Learned estimates of DFT results for known or invented materials.

formula & method & remark & W_sep [J/m²] \\
\hline
Ir (111)/Ni2Si (210) stack & ML-r2SCAN+rVV10 & this method failed a lab check & 4.5 \\
AgMg (110)/zinc blende-type BN (110) stack & ML-r2SCAN+rVV10 & this method failed a lab check & 0.9 \\